Machine-learning estimates, not calculations

surrogate HSE06 run on GaSb-I, Be_Ga-K_i pair finished: E_B (neutral) = 1.03 eV
ML-HSE06 run on polar orthorhombic HfO2 in Pca21, F on O's site next to interstitial N (remark: shallow levels aren't counted) finished: transition level above valence band (+2/0) = 2.32 eV
ML-HSE06 run on zinc-blende GaP, Se substituting for P as a nearest neighbour of the Si-on-Ga substitution finished: binding energy in the neutral charge state = -0.17 eV
estimated r2SCAN run on ZrO2 in P21/c, Na_int [+1], monoclinic finished: energy barrier for diffusion (excluding formation) = 2.03 eV
ML-predicted HSE06 run on bulk 2H-MoS2, Mg on Mo's site next to Se on S's site (remark: shallow levels aren't counted) finished: (-2/-3) level measured from the valence band maximum = 1.05 eV
ML-estimated r2SCAN run on 3C-SiC, Y_C–V_C pair in the +1 charge state finished: rate-limiting migration barrier = 6.37 eV
ML-r2SCAN run on crystalline InGaZnO4, with Ga and Zn ordered in rows, W in interstitial configuration carrying total charge +2 finished: migration enthalpy = 1.22 eV
ML-estimated HSE06 run on Hf0.5Zr0.5O2 in hafnia's polar orthorhombic form, with Hf and Zr in alternate (001) planes, Ag substituting for Zr next to Y in place of one Zr atom finished: complex binding energy for total charge -4 = -0.34 eV
ML-HSE06 run on rutile SnO2 in P42/mnm, La_Sn-Zn_Sn pair (remark: shallow levels aren't counted) finished: transition level for -1/-2 relative to the VBM = 1.62 eV
ML-HSE06 run on diamond cubic Si, single Cu interstitial adjacent to interstitial O (remark: shallow levels aren't counted) finished: transition level below conduction band (+1/0) = 0.07 eV
ML-estimated r2SCAN run on SiO2, diffusing P interstitials in charge state +3, α-quartz finished: activation energy for migration = 1.2 eV
ML-HSE06 run on wurtzite ZnO, single Sr atom replacing Zn adjacent to Be occupying one Zn site (remark: shallow levels aren't counted) finished: transition level below conduction band (+1/0) = 2.24 eV
ML-predicted HSE06 run on β-Ga2O3, lithium at a gallium site paired with tellurium on the oxygen site finished: binding energy of the complex formed via Li_Ga(0) + Te_O(+4) → Li_Ga–Te_O(+4) = 5.7 eV
estimated HSE06 run on fluorite CeO2, Cu_Ce-Re_Ce pair finished: neutral-state association energy = 5.47 eV
estimated HSE06 run on 2H-WSe2, Na on W's site next to interstitial H finished: binding energy of the -1 complex = 1.46 eV
surrogate HSE06 run on wurtzite GaN, substitutional Cl on the N sublattice paired with O at a N site (remark: shallow levels aren't counted) finished: +3/+1 level below the conduction band minimum = 0.7 eV
ML-predicted HSE06 run on wurtzite AlN, nearest-neighbor pair of a Ni atom at an interstitial site and Se substituting for N (remark: shallow levels aren't counted) finished: transition level above valence band (0/-1) = 5.34 eV
ML-predicted HSE06 run on corundum (Al2O3), sodium atom at an interstitial site beside a nitrogen atom at an interstitial site (remark: shallow levels aren't counted) finished: +4/+3 level relative to the VBM = 0.03 eV
ML-predicted HSE06 run on diamond, Cu_i interstitial beside an extra, interstitial copper atom finished: neutral complex dissociation energy = 2.03 eV
surrogate HSE06 run on zinc-blende SiGe in F-43m, B on Ge's site next to interstitial Cr, an ordered alloy (remark: shallow levels aren't counted) finished: location of ε(+1/0) above the valence band edge = 0.39 eV
surrogate HSE06 run on germanium, Ga on Ge's site next to Sb on Ge's site finished: charge-neutral pair binding energy = 1.19 eV
ML-predicted HSE06 run on zinc-blende GaAs, O_As-Ti_Ga complex (remark: shallow levels aren't counted) finished: +1/0 thermodynamic level (from VBM) = 0.63 eV
estimated HSE06 run on zinc-blende BAs, complex of F at an interstitial site and the As-on-B substitution at nearest-neighbour separation finished: binding energy for all-neutral constituents = 2.1 eV
ML-estimated r2SCAN run on TiC, interstitial F atoms, rock-salt finished: energy barrier for diffusion (excluding formation) = 3.3 eV
ML-estimated HSE06 run on β-Si3N4, one S atom in place of a host N atom in the first coordination shell of the N monovacancy finished: binding energy (positive if they attract) (S_N(+1) + v_N(+1) → S_N–v_N(+2)) = -0.16 eV
surrogate HSE06 run on zinc-blende InP, Ni in place of one In atom next to W at an In site finished: binding energy (positive if they attract) (between neutral defects) = 1.3 eV
ML-HSE06 run on zircon, ZrSiO4, complex of Ba substituting for Si and one Cd atom in place of a host Zr atom at nearest-neighbour separation finished: neutral complex dissociation energy = 1.84 eV
ML-estimated r2SCAN run on ZnSe in F-43m, C(i), q = +2, zinc-blende finished: migration barrier = 0.88 eV
estimated HSE06 run on hexagonal La2O3, W substituting for La with Si at a site normally held by La as its nearest neighbour finished: energy lowering upon pairing, Si_La(+1) + W_La(+3) → Si_La–W_La(+4) = 0.5 eV
ML-HSE06 run on wurtzite BeO in P63mc, first-neighbour pair formed by the Li-on-Be substitution and the Ge_Be substitutional defect (remark: shallow levels aren't counted) finished: transition level for +1/-1 relative to the VBM = 5.69 eV
ML-HSE06 run on rock-salt MgO, N_O-S_O pair (remark: shallow levels aren't counted) finished: depth of the 0/-1 level below the CBM = 3.8 eV
ML-HSE06 run on Si2N2O in Cmc21, As on O's site next to O on N's site finished: binding energy (positive if they attract) (As_O(-1) + O_N(+1) → As_O–O_N(0)) = 1.4 eV